Rough figures, taken from calculations and perturbed at random

The O monovacancy as a nearest neighbour of substitutional Mg on the Hf site in polar orthorhombic HfO2 was studied in approximate HSE06, where its binding energy (positive if they attract) (Mg_Hf(-2) + v_O(0) → Mg_Hf–v_O(-2)) equals -0.22 eV.